{"formula": "BaCdAsH", "sg": "P3m1", "xc": "ML-DFT-r2SCAN", "heat of formation [eV per atom]": -0.79}
{"formula": "Rb16MgHg7F32", "sg": "Pmmm", "xc": "ML-r²SCAN+rVV10", "shear modulus G [GPa]": 13.7}
{"formula": "C3H6NNaO4", "sg": "P21/c", "xc": "ML-r²SCAN+rVV10", "shear modulus G [GPa]": 9.7}
{"formula": "Ni₁₃Si₃ (110)", "sg": "Pm3̄m", "xc": "an ML model of the study of adsorption in HSE06+D4 (starting from r²SCAN's structures)", "E_ads(F) from HSE06+D4 [eV]": -0.98}
{"formula": "Y₈Si₃Se₃O", "sg": "R3̄m", "xc": "ML-r²SCAN+rVV10", "plasma energy [eV]": 2.33}
{"formula": "C₈H₁₀KNO₆S", "sg": "P1̄", "xc": "ML-r²SCAN+rVV10", "bulk modulus [GPa]": 18.7}
{"formula": "sodium hexafluoroscandate", "sg": "P2₁/c", "case": "polonium replacing fluorine", "xc": "ML-r²SCAN with HSE06 band edges", "remark": "further charges may be stable", "transition level ε(0/−) measured from the VBM [eV]": 5.62}
{"formula": "Pm-3m BaMoO3(100) on I4/mmm Pr2O2Te(103)", "xc": "ML-r²SCAN+rVV10 with HSE06 band edges", "remark": "this method failed a lab check; 4f levels left out", "n-type Schottky barrier height [eV]": 1.09}
{"formula": "Si₀.₆₆Zn₀.₃₄O₁.₆₆ glass", "xc": "an ML model of a learned potential", "density ρ [g cm⁻³]": 2.69}
{"formula": "Zr₀.₄₂As₀.₀₅Te₀.₁S₀.₄₃ glass", "xc": "ML-r²SCAN+rVV10", "remark": "a learned potential made the glass", "density ρ [g cm⁻³]": 5.09}
{"formula": "Sc2GaO4", "sg": "C2/m", "xc": "ML-DFT-HSE06", "predicted band gap [eV]": 4.11}
{"formula": "magnesium germanium nitride", "sg": "Pna2₁", "case": "nitrogen-site vacancy", "xc": "ML-DD-RSH-CAM", "remark": "further charges may be stable", "transition level ε(+/0) measured from the VBM [eV]": 3.45}
{"formula": "NpPbF₆", "sg": "Fm3̄m", "case": "lead antisite on the fluorine site", "xc": "ML-r²SCAN with HSE06 band edges", "remark": "further charges may be stable", "transition level ε(0/−) measured from the VBM [eV]": 3.27}
{"formula": "GaMg₂AgTe₄", "sg": "I4̄2m", "case": "molybdenum replacing magnesium", "xc": "an ML model of the study of a defect (r²SCAN+rVV10, against HSE06's band edges, with one trapped carrier's self-interaction removed)", "remark": "further charges may be stable", "defect formation energy at mid-gap under the most favorable growth conditions [eV]": 2.30}
{"formula": "ReHf₂O₂ (201)", "sg": "P4/mbm", "xc": "ML-DFT-r2SCAN", "work function Φ [eV]": 3.64}
{"formula": "ZrCo6Ge4", "sg": "R-3m", "xc": "ML-DFT-HSE06", "predicted band gap [eV]": 0.00}
{"formula": "ZnAg₂SiS₄", "sg": "Pmn2₁", "case": "silver antisite on the zinc site", "xc": "ML-DD-RSH-CAM", "remark": "further charges may be stable", "transition level ε(0/−) measured from the VBM [eV]": 0.55}
{"formula": "Ag₀.₀₈Se₀.₄₆S₀.₄₆ glass", "xc": "ML-r²SCAN+rVV10", "remark": "a learned potential made the glass", "formation energy relative to the pure elements [eV per atom]": 0.14}
{"formula": "Mg₄Al₂SiNi₂Pd (101̄)", "sg": "C2/m", "xc": "an ML model of the study of adsorption in HSE06 (starting from r²SCAN's structures)", "HSE06-calculated oxygen adsorption energy ΔE_O [eV]": -1.60}
{"formula": "P63/mmc Cd(0001) on Fm-3m NiF2(111)", "xc": "ML-r²SCAN+rVV10", "remark": "this method failed a lab check", "work of separation W_sep [J/m2]": 0.57}
{"formula": "Nb₂Fe₉HfC₆", "sg": "P31m", "xc": "ML-DFT-r2SCAN", "ρ(300 K) [μΩ cm]": 101}
{"formula": "Sn₂Zr (010)", "sg": "Cmcm", "xc": "ML-DFT-r2SCAN", "E_ad of H using r²SCAN [eV]": 0.03}
{"formula": "LiGeSeS (100)", "sg": "P2₁", "xc": "ML-DFT-r2SCAN", "valence band maximum below the vacuum level [eV]": 5.50}
{"formula": "PtBi", "sg": "P63/mmc", "case": "(11-20) surface", "xc": "ML-BEEF-vdW, on RPBE's structures", "energy of adsorption E_ad of hydrogen at the BEEF-vdW level [eV]": -0.21}
{"formula": "TiSiSn2", "sg": "Pmc21", "xc": "ML-DFT-r2SCAN", "bulk modulus [GPa]": 80}
{"formula": "SrY3Ag4", "sg": "P4/mmm", "xc": "ML-DFT-r2SCAN", "plasma energy [eV]": 4.64}
{"formula": "In₄LaLi₃", "sg": "I4̄m2", "xc": "ML-r²SCAN+rVV10", "heat of formation [eV per atom]": -0.46}
{"formula": "RuCr₂BaO₆", "sg": "C2/m", "xc": "ML-r²SCAN+U", "bulk modulus [GPa]": 106}
{"formula": "monolayer GaS on TaN(110)", "xc": "ML-r²SCAN+rVV10 with HSE06 band edges", "remark": "this method failed a lab check", "n-type Schottky barrier height [eV]": 1.17}
{"formula": "Al₂LiFrSb₄Se₂S₈", "sg": "P1̄", "case": "evaluated at temperature T = 300 K", "xc": "ML-r²SCAN+rVV10", "monoisotopic lattice thermal conductivity [W/m·K]": 0.74}
{"formula": "Cd₄TeSe₃", "sg": "R3m", "case": "antimony replacing tellurium", "xc": "ML-r²SCAN+rVV10 with HSE06 band edges", "remark": "further charges may be stable", "transition level ε(0/−) measured from the VBM [eV]": 0.49}
{"formula": "Ag₃FeSc₄ (112)", "sg": "P4/mmm", "xc": "ML-DFT-r2SCAN", "work function Φ [eV]": 3.58}